Compound; Method; Interfacial energy per unit area (γ_int) [J/m²]
TiNi2Ga/InAs(110) interface; ML-r²SCAN; 0.70
CoAl/F-terminated diamond(001) interface; ML-r²SCAN; -2.29
PdSn4/AlGaN2(000-1) interface; ML-r²SCAN; 1.71
LuSi/diamond(111) interface; ML-r²SCAN; 3.09
RhGa/GaP(001) interface; ML-r²SCAN; 1.06
TaPd3 on α-Ga2O3(0001); ML-r²SCAN; 0.81
Zr2Rh/BAs(110) interface; ML-r²SCAN; -0.16
CaSi/Ga2AsP(001) interface; ML-r²SCAN; -0.43
CoGa3/Ga2AsSb(110) interface; ML-r²SCAN; 0.79
IrSi/O-terminated diamond(001) interface; ML-r²SCAN; -1.01
TaPd3 on Si(001), with segregated Ag; ML-r²SCAN; 0.34
VNi2Ga/Si(001) interface; ML-r²SCAN; 0.17
Re3B on Ga2AsSb(001); ML-r²SCAN; 1.74
Sc2Pt/GaN(0001) interface; ML-r²SCAN; -0.64
Mo3S4 on Si(001), with segregated Er; ML-r²SCAN; 0.39
Pt3Ga on AlGaN2(0001); ML-r²SCAN; 0.93
RhSn/InGaP2(110) interface; ML-r²SCAN; 0.69
BeCu on Si(111), with segregated Ag; ML-r²SCAN; 1.05
VSb2/Ga2AsSb(001) interface; ML-r²SCAN; 0.74
TiGa3/Ga2AsSb(001) interface; ML-r²SCAN; 1.01
NbAu2 on BP(110); ML-r²SCAN; 1.85
Sb/AlP(001) interface; ML-r²SCAN; 0.83
Ti2N/Si(110) interface, with Al segregation; ML-r²SCAN; 0.94
CaSi/4H-SiC(000-1) interface; ML-r²SCAN; 1.82
ZrB12 on ZnTe(110); ML-r²SCAN; 1.69
ScGa2/AlGaN2(000-1) interface; ML-r²SCAN; 0.56
Nb3Sb/Si(111) interface, with Sb segregation; ML-r²SCAN; 0.67
Eu/AlN(000-1) interface; ML-r²SCAN; 1.08
Gd3Si5/CdS(000-1) interface; ML-r²SCAN; -1.30
CuS/CdTe(110) interface; ML-r²SCAN; 0.43
ZrZn/diamond(111) interface; ML-r²SCAN; 2.60
HfGa3 on InGaP2(001); ML-r²SCAN; 0.62